Output of a DFT surrogate for possibly hypothetical materials (not first-principles results):

1. lead(111)/beryllium aluminate (101): ML-r²SCAN+rVV10 (remark: this method failed a lab check) ideal work of separation 0.54 J/m2
2. antimony(0001)/titanium nitride (110): ML-r²SCAN+rVV10 (remark: this method failed a lab check) ideal work of separation 1.30 J/m2